Estimates, from a fitted model

Columns: ML-estimated band gap energy [eV]; ML-estimated average volume per atom [Å³]; ML-estimated formation enthalpy [eV/atom]; ML-estimated Debye temperature [kelvins]
Na₂SiS₆Sb₂ is 2.26 24 -0.77 218
Cs₂Hg(SnSe₃)₂ is 1.92 34 -0.75 131
Y₀.₉₅Dy₀.₀₅CrO₄ is 1.41 13.1 -2.80 473
K₂SiHgTe₄ is 1.40 33 -0.63 136
Bi₁.₉₂Sb₀.₀₈Se₃ is 0.47 28 -0.28 175
BaZr0.75Ga2Sn0.25Se6 is 2.01 27 -1.26 207
Rb₃ZnH₅ is 4.54 21 -0.30 216
Sn0.92Pt0.08S is 0.94 24 -0.52 217
Sr₂Bi₂S₃O₂ is 1.75 23 -1.65 217
samarium oxyfluoride (SmOF) is 6.10 14.2 -4.18 395
MgHOBr is 5.99 14.5 -1.91 329
SrLi₄B₁.₆Nd₀.₄O₆ is 6.06 10.6 -2.73 509
Mo₀.₉₂W₀.₀₈Br₂O₆ is 2.93 15.7 -0.65 222
Al₂SiSnS₆ is 2.64 23 -0.99 276
CdHg₃(SCl₂)₂ is 2.68 26 -0.76 139
BiIn₂AlS₆ is 1.78 23 -0.76 232